{"compound": "amorphous SiO₂/HfO₂ with a mixed-oxide dipole layer (50% Nb, 50% Zr)", "method": "ML-r2SCAN", "remark": "a learned potential made the glass; this method failed a lab check; the HfO2 is largely crystalline", "ΔVth [V]": -0.114}
{"compound": "La₂NbAg", "space_group": "P2/c", "method": "ML-r2SCAN", "ωp [eV]": 2.86}
{"compound": "tin indium phosphorus oxide glass (In/(Sn+In+P) = 0.29, P/(Sn+In+P) = 0.28)", "method": "ML-r²SCAN+rVV10", "remark": "a learned potential made the glass", "formation energy [eV per atom]": -1.99}
{"compound": "Zr2AgAl", "space_group": "P4/mmm", "system": "(101) surface", "method": "ML-r2SCAN", "workfunction [eV]": 3.85}
{"compound": "Ba₂Mg₆Ga₂Ge₂Pt₃O₁₃", "space_group": "P-4m2", "method": "ML-HSE06", "estimated bandgap energy [eV]": 0.51}
{"compound": "Ba₃ICl₅(10-1) surface", "space_group": "C2/m", "method": "ML-r²SCAN+rVV10", "ionization energy [eV]": 6.62}
{"compound": "YAl2Fe2Ir", "space_group": "P3m1", "system": "neutral Fe vacancy, Fe-rich", "method": "ML-r2SCAN", "formation energy [eV]": 0.87}
{"compound": "WC", "space_group": "P63/mmc", "system": "(10-10) surface", "method": "ML-PBEsol", "workfunction [eV]": 5.09}
{"compound": "LaPd₃ on top of GaP(001)", "method": "ML-r2SCAN", "interfacial energy [J m-2]": 0.12}
{"compound": "BaBInO₄(100) surface", "space_group": "Pca2₁", "method": "an ML model of the study of adsorption in HSE06+D4 (starting from r²SCAN's structures)", "HSE06+D4 adsorption energy of fluorine [eV]": 0.68}
{"compound": "TiNiAl", "space_group": "Imma", "method": "ML-r²SCAN+rVV10", "ΔHf [eV per atom]": -0.53}
{"compound": "La₂NBr₂F", "space_group": "Ibam", "method": "ML-r2SCAN", "CBM effective mass [m0]": 0.80}